Estimates, from a fitted model

For each compound: ML-estimated thermal conductivity k [W/(m K)]; ML-estimated volume per atom V₀ [Å³]; ML-estimated Vickers hardness [GPa]
Fm-3m Mg2Sn0.2Si0.8 is 4.22, 22, 4.81
P-3m1 Be2BaAs2 is 4.93, 20, 5.0
BiLiTe2 is 0.70, 29, 0.79
Mg0.8Mn0.2O is 10.1, 9.8, 7.5
CsLiSe is 1.00, 29, 1.07
Tb2BaSe4 is 1.30, 28, 2.48
H2Ni is 40.3, 5.8, 4.65
Ag2PbS4Sn is 0.350, 23, 1.14
Cu3SiS4 is 2.67, 17.5, 2.88
MnCdCl4 is 1.44, 24, 0.70
Cs0.85Li0.15Ru4O8 is 3.51, 12.5, 8.9
Ge4S7 is 4.50, 25, 1.24
HfZnO3 is 4.88, 11.4, 9.7
Co0.2Pt0.8Br2 is 1.49, 27, 1.34
Ba3GeO5 is 1.55, 17.2, 5.2
Zr6Fe0.2Ti0.8S2 is 3.68, 19.4, 7.0